Throughout this document, values are a machine-learned model's estimates of what the named functional would produce, not calculations or measurements. Some random noise has been added.

Based on surrogate HSE06, the trap binding energy (last interstitial only, all species neutral, positive if trapped) for the defect in germanium made by adding a single Zn interstitial to the PV complex is estimated at about 4.5 eV.
For the work of separation of the Sb(0001)/MnP-type NiSi(011) interface with N at 4.0 atoms per nm² (remark: this method has passed no lab check, and failed one on pairs that react), surrogate r2SCAN+rVV10 yields 1.1 J/m2.
The value we adopt for the surrogate r2SCAN relaxed work of separation of Au(001) on Fe2P-type Pd2Si(11-21) with H at a dose of 2.8e14 cm^-2 trapped beneath the film (remark: not checked against measurements) is 1.56 J/m2.
Our surrogate r2SCAN estimate of the energy of segregation (dopant at the optimal interface site minus dopant in the semiconductor) for the NbNi3/Ge(111) heterointerface hosting the Co_i defect (remark: an idealized interface) is about -1.9 eV.
Note that the surrogate HSE06 trapping energy (energy released when the neutral cluster binds one more neutral interstitial) for an extra Pd atom between lattice sites attached to a cluster of three Al substituted next to a vacancy in Ge (Fd-3m) is 3.0 eV.
The short answer is that the surrogate r2SCAN interface segregation energy for an interface between Ti3Pt5 and Si(111) containing the Cu interstitial (remark: an idealized interface) is about -1.2 eV.
Estimated neutral-state binding energy for an extra Au atom between lattice sites and Al at a site normally held by Ge in adjacent positions in the germanium lattice (surrogate HSE06): about 0.6 eV.
Based on surrogate r2SCAN+rVV10, the relaxed separation work (lower of the values for leaving the impurity on the film or on the substrate) for a layer of La(111) on a substrate of TaC(110) (rock salt structure) with 7.1e14 atoms/cm² of B sandwiched between them (remark: this method has passed no lab check, and failed one on pairs that react) is estimated at about 3.27 J/m2.
The best-site segregation energy for the Bi-on-Si substitution where CuTe (relaxed from COD 1526237) meets Si(001) (remark: an idealized interface), according to surrogate r2SCAN, is -1.0 eV.
In this work, the trapping energy (energy released when the neutral cluster binds one more neutral interstitial) for Ge containing one Nb atom in an interstitial position attached to the vacancy-centred N3V cluster at the surrogate HSE06 level is 3.97 eV.
The binding energy of the added interstitial for the complex formed when the Al interstitial joins a vacant site bordered by two Mg in substitutional positions in Si (Fd-3m) (remark: all defects neutral), according to surrogate HSE06, is 3.3 eV.
The surrogate HSE06 data give the neutral-pair binding energy (positive when the pair is more stable than its separate neutral parts) for the 1NN complex of interstitial Nb with a single Au interstitial in germanium as 0.8 eV.
Turning to one Si atom in place of a host Se atom adjacent to N substituting for Se in monolayer WSe2 (remark: all defects neutral), the surrogate HSE06 binding energy amounts to 0.7 eV.
Turning to the Cu_i defect at the plane of contact between RhSi and SiGe(001) (remark: an idealized interface), the surrogate r2SCAN segregation energy (dopant energy at the best interface site minus that inside the semiconductor) amounts to about -1.41 eV.
With the surrogate r2SCAN functional, the segregation energy per dopant atom for one B atom in an interstitial position in the interfacial region of V2B3/Si(001) (remark: an idealized interface) works out to -3.8 eV.
